Neural-network predictions for known or invented materials

When the (110) surface of TaTiO4 [I41md] (from the bulk band edges) is calculated with ML-hybrid DFT (HSE06), the ionisation energy is 6.24 eV.